HgCdO2 (100) [C2/m]/Cu3TaSe4 (110) [P-43m] heterojunction
functional: ML-r2SCAN+rVV10 with HSE06 band edges
valence band offset of HgCdO2 with respect to Cu3TaSe4: -1.06 eV